Bi2TiO5 [C2/c]
functional: ML-DFT-r2SCAN
electron polaron binding: 159 meV

Sr₂MgHfS₅ [Cmc2₁, orthorhombic]
functional: ML-DFT-r2SCAN
electron polaron binding: 83 meV

RbNdAs₄O₁₂ [C2/c, monoclinic]
functional: ML-DFT-r2SCAN
electron polaron binding: 145 meV

magnesium arsenate (Mg₃(AsO₄)₂) [C2/c, monoclinic]
functional: ML-DFT-r2SCAN
electron polaron binding: 147 meV

lutetium thiophosphate (LuPS₄) [I222, orthorhombic]
functional: ML-r2SCAN+rVV10 and r2SCAN
electron polaron binding: 51 meV

InGa₂F₉ [P321, trigonal]
functional: ML-DFT-r2SCAN
electron polaron binding: 192 meV

K₁₄P₂H₁₃S₆O₃₅F₃ [Fmmm, orthorhombic]
functional: ML-DFT-r2SCAN
electron polaron binding: 193 meV

Cs2CaP2O6 [R-3m]
functional: ML-DFT-r2SCAN
electron polaron binding: 159 meV

NaSrB5O9 [P21/c]
functional: ML-r2SCAN+rVV10 and r2SCAN
electron polaron binding: 186 meV

VNi3O7 [R-3]
functional: ML-r2SCAN+U
electron polaron binding: 55 meV

Ag₂CdSiS₄ [I4̄2m, tetragonal]
functional: ML-DFT-r2SCAN
electron polaron binding: 20 meV

cesium silver antimony bromide (Cs₂AgSbBr₆) [Fm3̄m, cubic]
functional: ML-r2SCAN+rVV10 and r2SCAN
electron polaron binding: 31 meV

HfSnSe3 [Pnma]
functional: ML-r2SCAN+rVV10 and r2SCAN
electron polaron binding: 34 meV

Bi₂Ge₂S₇ [C2/m, monoclinic]
functional: ML-DFT-r2SCAN
electron polaron binding: 36 meV

SbOF₃ [P1̄, triclinic]
functional: ML-r2SCAN+rVV10 and r2SCAN
electron polaron binding: 160 meV

Sr₂BaAl₂As₄ [C2/m, monoclinic]
functional: ML-r2SCAN+rVV10 and r2SCAN
electron polaron binding: 19 meV

Ca₁₀La₅Nb₅Sb₈N₁₂ [Pm, monoclinic]
functional: ML-DFT-r2SCAN
electron polaron binding: 42 meV

CaTa2F12 [P-1]
functional: ML-r2SCAN+rVV10 and r2SCAN
electron polaron binding: 403 meV

Cs3Tb3Hf2Si3S17 [P1]
functional: ML-r2SCAN+rVV10 and r2SCAN
electron polaron binding: 90 meV

La₂VBiO₇ [Imma, orthorhombic]
functional: ML-DFT-r2SCAN
electron polaron binding: 230 meV

sodium hexathiohypodiphosphate (Na₄P₂S₆) [Cmce, orthorhombic]
functional: ML-r2SCAN+rVV10 and r2SCAN
electron polaron binding: 73 meV

CrMoPO₈ [P1, triclinic]
functional: ML-DFT-r2SCAN
electron polaron binding: 238 meV

Ag₂InAlO₄ [I4̄, tetragonal]
functional: ML-DFT-r2SCAN
electron polaron binding: 55 meV

Cs₁₂Rb₂Cd₃Br₂₀ [Cc, monoclinic]
functional: ML-r2SCAN+rVV10 and r2SCAN
electron polaron binding: 65 meV

Na₂AuP [Cmcm, orthorhombic]
functional: ML-r2SCAN+rVV10 and r2SCAN
electron polaron binding: 12 meV

RbNaGeO₃ [Pna2₁, orthorhombic]
functional: ML-DFT-r2SCAN
electron polaron binding: 130 meV

Sr₃Ga₆B₆W₂O₂₇ [C2, monoclinic]
functional: ML-DFT-r2SCAN
electron polaron binding: 352 meV

monocalcium aluminate (CaAl₂O₄) [P4₁22, tetragonal]
functional: ML-DFT-r2SCAN
electron polaron binding: 164 meV

N₂AgAs [P4̄m2, tetragonal]
functional: ML-r2SCAN+rVV10 and r2SCAN
electron polaron binding: 25 meV

SrInAsO [P6₃mc, hexagonal]
functional: ML-DFT-r2SCAN
electron polaron binding: 18 meV

Th₂N₂Te [C2, monoclinic]
functional: ML-DFT-r2SCAN
electron polaron binding: 50 meV

Ca₂CdAs₂ [Cmc2₁, orthorhombic]
functional: ML-DFT-r2SCAN
electron polaron binding: 12 meV